Surrogate-model predictions for materials that may not exist (not simulated directly).

Formula  Space group  Case  Method  Remark  Result
amorphous Ge18As15Si19Se27Te21  -  -  ML-HSE06 hybrid DFT  a learned potential made the glass  predicted gap without tail states 1.8 eV
MnPTe3  C2/m  (110) surface, from the bulk band edges  ML-r2SCAN+rVV10  -  ionization energy 5.2 eV